Calculated results with some random noise added

| formula | symmetry | system | functional | remark | result |
|---|---|---|---|---|---|
| 4H-SiC | #186 | V_Si–O_C pair | approximate hybrid DFT (HSE06) | v_Si can rearrange into a lower defect | binding energy (positive if they attract) (Fermi level at the valence band's top) 2.2 eV |
| zinc-blende SiGe | F-43m | B on Si's site next to a vacancy of Si, an ordered alloy | approximate hybrid DFT (HSE06) | B_Si–v_Si(+1) can rearrange into a lower defect; B_Si–v_Si can rearrange into a lower defect; B_Si(-1) can rearrange into a lower defect | binding energy (positive if they attract) (B_Si(-1) + v_Si(+1) + h⁺ → B_Si–v_Si(+1)) 0.62 eV |
| β-Si3N4 | P63/m | C on N's site next to interstitial H | approximate hybrid DFT (HSE06) | - | binding energy (positive if they attract) (C_N(-1) + H_i(+1) → C_N–H_i(0)) 2.02 eV |
| Si | - | Nᵢ–As_Si pair | approximate hybrid DFT (HSE06) | - | binding energy (positive if they attract) (between neutral defects) 0.99 eV |